Surrogate-model predictions

1. hexagonal La2O3 in P-3m1, interstitial Li next to interstitial vanadium (V, which isn't a vacancy): ML-estimated DFT-HSE06 association energy (positive means attraction) for (Li_i-vanadium_i)³⁺ formed from Li_i⁺ + vanadium_i²⁺ -0.1 eV
2. anatase (TiO2), H_i-N_i complex: ML-estimated HSE06 (remark: shallow levels aren't counted) transition level above valence band (+3/+2) 1.99 eV
3. θ-Al2O3, La occupying one Al site in the first coordination shell of the La-on-Al substitution: ML-HSE06 (remark: shallow levels aren't counted) ε(+2/+1) referenced to the valence band edge 0.33 eV
4. Si in Fd-3m, +1 state of I atom at an interstitial site, diamond-cubic: ML-r2SCAN long-range migration barrier 1.72 eV
5. SiC in F-43m, cobalt hopping via vacancies, 3C, on C's site, paired with a vacancy of C, charge +1: surrogate r2SCAN migration barrier 5.76 eV
6. fluorite CaF2, interstitial Be atom with charge +2: ML-estimated r2SCAN diffusion barrier 0.97 eV
7. zinc-blende InP, F on P's site next to Ga on P's site: ML-HSE06 (remark: shallow levels aren't counted) +3/+2 level, VBM-referenced 0.01 eV
8. HfZrO4 in Pc, Li_Zr substitution next to a Si atom occupying a Hf site, an ordered alloy: estimated HSE06 binding energy with the Fermi level at mid-gap 0.75 eV
9. zinc-blende ZnS, C on S's site next to a vacancy of Zn: estimated HSE06 pair binding energy (C_S(0) + v_Zn(-2) → C_S–v_Zn(-2)) 0.57 eV
10. wurtzite GaN, La_Ga substitutional defect with an interstitial Ga atom as its nearest neighbour: ML-predicted HSE06 neutral binding energy 0.46 eV
11. zinc-blende GaP, Ge on Ga's site next to In on Ga's site: estimated HSE06 neutral-state association energy 0.02 eV
12. In2O3 in Ia-3, 0 state of interstitial Co, bixbyite: estimated HSE06 migration barrier 0.6 eV
13. alpha-quartz SiO2, Li_i-O_i complex: estimated HSE06 neutral complex dissociation energy 4.97 eV
14. cubic Sc2O3 in Ia-3, nearest-neighbor pair of a vacant O site and Fe in place of one Sc atom: ML-estimated HSE06 (remark: shallow levels aren't counted) energy of the -1/-2 transition below the conduction band bottom 0.49 eV
15. monoclinic ZrO2 in P21/c, nearest-neighbor pair of Sn at a Zr site and Al replacing a Zr atom: surrogate HSE06 (remark: shallow levels aren't counted) +1/0 level, VBM-referenced 0.67 eV
16. CuAu-I ordered InGaAs2, W on Ga's site next to interstitial Cu, an ordered alloy: ML-HSE06 charge-neutral pair binding energy -0.04 eV
17. diamond, La-on-C substitution immediately neighbouring Mg on the C sublattice: ML-HSE06 energy lowering upon pairing, La_C(+1) + Mg_C(0) → La_C–Mg_C(+1) 7.65 eV
18. zinc-blende SiGe in F-43m, first-neighbour pair formed by a single Ge vacancy and the Mn interstitial, an ordered alloy: surrogate HSE06 (remark: shallow levels aren't counted) transition level above valence band (0/-1) 0.48 eV
19. zinc-blende GaAs, Se at a site normally held by As with interstitial Cl as its nearest neighbour: ML-HSE06 binding energy (positive if they attract) (Se_As(+1) + Cl_i(-1) → Se_As–Cl_i(0)) 0.6 eV
20. zircon-type HfSiO4, nearest-neighbor pair of interstitial nickel and a missing silicon atom: surrogate HSE06 reaction energy gain for v_Si(0) + Ni_i(+3) → v_Si–Ni_i(+3) 3.23 eV
21. rock-salt MgO, Be_i interstitial paired with a manganese atom at an interstitial site: ML-predicted HSE06 binding energy (positive if they attract) (Fermi level at mid-gap) -0.4 eV
22. zinc-blende BAs, V_As vacancy beside Ga substituting for B: ML-predicted HSE06 (remark: shallow levels aren't counted) energy of the +1/0 transition above the valence band top 0.62 eV
23. tetragonal SrTiO3 in I4/mcm, Cd on Ti's site next to Ga on Sr's site: surrogate HSE06 binding energy of the pair in charge state -1 0.28 eV
24. AlN in P63mc, migration of interstitial Ar, wurtzite, charge 0: ML-r2SCAN kinetic barrier to long-range diffusion 0.99 eV